Machine-learning estimates.

Compound	Method	Remark	Schottky barrier Φn [eV]
1L-SnS₂ on a Zn(0001) electrode	ML-r²SCAN+rVV10 with HSE06 band edges	this method failed a lab check	0.2